Properties predicted by machine learning for materials that may not exist (not first-principles results):

[ML-r²SCAN] SrLa₂Hf₆Sn₂S₅ (No. 166): shear modulus = 52 GPa
[ML-r²SCAN+rVV10] melt-quenched amorphous (SnO₂)₀.₄₅₂(Ga₂O₃)₀.₁₄₈(In₂O₃)₀.₁₄₂(GeO₂)₀.₂₅₈ (remark: a learned potential made the glass): ρ = 5.98 g cm⁻³
[ML-HSE06 with spin–orbit coupling] CdS₁₋ₓSeₓ (x = 0.875)/ZnSe₁₋ₓTeₓ (x = 0.8125) heterojunction, strained to AlSb (001) (remark: this method failed a lab check): valence band offset ΔEv (positive if lower in ZnSe₀.₁₈₇₅Te₀.₈₁₂₅) = -0.74 eV
[ML-r²SCAN] Sc3ZnN (Ia-3): formation energy from the elements = -1.06 eV per atom
[ML-r²SCAN with HSE06 band edges] clinopyroxene CaMgGe₂O₆, Sb_Ge (remark: further charges may be stable): trap level Et − Ev (0/-1) = 3.75 eV
[ML-HSE06 with spin–orbit coupling] In0.9375Ga0.0625As/InP on InP(110) (remark: this method failed a lab check): conduction band offset ΔEc (positive if lower in In₀.₉₃₇₅Ga₀.₀₆₂₅As) = 0.40 eV
[ML-r²SCAN] Si₂As₂PdPt (No. 44): shear modulus = 58 GPa
[ML-r²SCAN with hybrid band edges] Si₃Ge with a Si₀.₆Mg₀.₄O₁.₆ overlayer (remark: a learned potential made the glass; this method failed a lab check): conduction band offset ΔEc (positive if lower in Si₃Ge) = 2.70 eV